Formula & Space group & Theory & Interband ε$_2$ at 0.75 eV \\
\hline
Sn$_4$Ga$_3$Zn$_3$Al$_2$Sr$_4$As$_4$ & P$\bar{4}$m2 & ML-r2SCAN & 13 \\